BeNiTe2 (space group P-4m2, tetragonal)
functional: ML-r²SCAN+rVV10
plasma frequency: 2.7 eV

CuNi4Ta2 (space group P-1, triclinic)
functional: ML-r2SCAN meta-GGA
plasma frequency: 3.3 eV

CoPt9Ti2 (space group P4/mmm, tetragonal)
functional: ML-r2SCAN meta-GGA
plasma frequency: 3.2 eV

C3Co2Cu3Ti4 (space group C2/c, monoclinic)
functional: ML-r2SCAN meta-GGA
plasma frequency: 2.0 eV

AlBa2Ge4Ni3 (space group P-4m2, tetragonal)
functional: ML-r2SCAN meta-GGA
plasma frequency: 4.0 eV

Co2Ge7La8Sr (space group Pnnm, orthorhombic)
functional: ML-r2SCAN meta-GGA
plasma energy in r2SCAN: 0.9 eV

UCu4Ag (space group F-43m)
functional: ML-r2SCAN meta-GGA
plasma frequency: 2.2 eV

Ag4CaIn2Mg (space group R-3m, rhombohedral)
functional: ML-r2SCAN meta-GGA
plasma frequency: 6.3 eV

Ba4Cu5Ag (space group Amm2)
functional: ML-r2SCAN meta-GGA
plasma frequency: 3.1 eV

Co5P2 (space group Ibam)
functional: ML-r2SCAN meta-GGA
plasma frequency: 2.4 eV

Cu4GaMg2Ni4Zn (space group P4/mmm, tetragonal)
functional: ML-r2SCAN meta-GGA
plasma frequency: 5.6 eV

GaHo2Si (space group Cmcm, orthorhombic)
functional: ML-r²SCAN+rVV10
plasma frequency: 3.2 eV

Pt3Sn7 (space group P63mc, hexagonal)
functional: ML-r2SCAN meta-GGA
plasma frequency: 3.5 eV

ordered Ca0.5Sr1.5Mg (space group P4mm, tetragonal)
functional: ML-r2SCAN meta-GGA
plasma frequency: 3.7 eV

S2SbSe6 (space group C2/m, monoclinic)
functional: ML-r²SCAN+rVV10, from the Fermi surface
mean plasma frequency: 1.8 eV

Rh2Si (space group C2/m)
functional: ML-r2SCAN meta-GGA
plasma frequency: 4.0 eV

BaFe4Co7Pt3 (space group P4/mmm)
functional: ML-r2SCAN meta-GGA
plasma frequency: 4.2 eV

AuCe3Sn7 (space group Amm2, orthorhombic)
functional: ML-r2SCAN meta-GGA
plasma frequency: 2.6 eV

GaMg14Zn (space group Amm2, orthorhombic)
functional: ML-r²SCAN, from the Fermi surface
mean plasma frequency: 5.8 eV

PrZr3Ag9B8Ir3 (space group P6/mmm)
functional: ML-r2SCAN meta-GGA
plasma frequency: 3.4 eV

Y6MnAl3Cu6 (space group P-1)
functional: ML-r2SCAN meta-GGA
plasma frequency: 2.2 eV

Ag2RhTi6 (space group P-62m, hexagonal)
functional: ML-r2SCAN meta-GGA
plasma frequency: 2.3 eV

Ba2Bi4Hg3S6Zr5 (space group R-3m, rhombohedral)
functional: ML-r²SCAN+rVV10
plasma frequency: 2.7 eV

Ag4Mg2Sc3Sn2Y3 (space group R3m, rhombohedral)
functional: ML-r2SCAN meta-GGA
plasma frequency: 2.2 eV